Predictions of a model fitted to DFT for possibly hypothetical materials (not calculations).

| formula | symmetry | case | theory | remark | result |
|---|---|---|---|---|---|
| PbSr<sub>2</sub>O<sub>4</sub> | Imma, orthorhombic | - | ML-r2SCAN+U | - | hole mass 2.85 m_e |
| CsMoPtO6 | I-4m2 | - | ML-PBEsol | - | shear modulus 36.4 GPa |
| Li2IBr·2H2O | Pmm2 | (010) surface | ML-r2SCAN | - | ionization energy 6.45 eV |
| Rb<sub>6</sub>Cd<sub>2</sub>FeCl<sub>12</sub> | Pm, monoclinic | - | ML-r2SCAN+U+rVV10 | - | formation energy -1.88 eV per atom |
| Mg<sub>2</sub>ZnSeS<sub>2</sub> | Cmc2<sub>1</sub>, orthorhombic | Pt substitutional on Mg (Pt<sub>Mg</sub>) | ML-r2SCAN with HSE06 band edges | further charges may be stable | transition level above valence band (0/-1) 2.35 eV |
| Fd-3m MgCu2(111) on Fm-3m ZrO2(111) | - | - | ML-r2SCAN+rVV10 with HSE06 band edges | this method failed a lab check | electron barrier 0.81 eV |
| Ag7Au5 | Pmm2 | - | ML-r2SCAN | - | shear modulus 28.4 GPa |
| non-crystalline Se<sub>0.84</sub>Sb<sub>0.16</sub> | - | - | ML-r2SCAN+rVV10 | a learned potential made the glass | formation energy 0.01 eV/atom |
| non-crystalline Bi<sub>0.64</sub>Sr<sub>0.21</sub>Hf<sub>0.15</sub>O<sub>1.47</sub> | - | - | ML-r2SCAN+rVV10 | a learned potential made the glass | formation energy -2.04 eV/atom |
| CsBaCa<sub>2</sub>GeAs | P4/nmm, tetragonal | - | ML-r2SCAN | - | estimated band gap 0.58 eV |
| GeRuTe | P21/c | - | ML-r2SCAN | - | bulk modulus 129 GPa |
| Au<sub>2</sub>Sn<sub>2</sub>Sb | Cc, monoclinic | (010) slab | ML-r2SCAN+rVV10 | - | surface energy 0.70 J/m² |
| In<sub>0.375</sub>Ga<sub>0.625</sub>As/In<sub>0.5</sub>Al<sub>0.3125</sub>Ga<sub>0.1875</sub>As, coherently strained to (001)-oriented In<sub>0.215</sub>Ga<sub>0.785</sub>As | - | - | ML-HSE06+SOC | this method failed a lab check | hole barrier from the first layer into the second 0.14 eV |
| non-crystalline Te<sub>0.36</sub>Sb<sub>0.35</sub>Se<sub>0.23</sub>As<sub>0.06</sub> | - | - | ML-r2SCAN+rVV10 | a learned potential made the glass | Young's modulus 20.3 GPa |
| K<sub>2</sub>Bi(ClO<sub>4</sub>)<sub>5</sub> | P-1, triclinic | - | ML-r2SCAN | - | electron effective mass 11.1 electron masses |
| CsK2LiH4 | Cmcm | - | ML-HSE06 | - | estimated band gap 4.31 eV |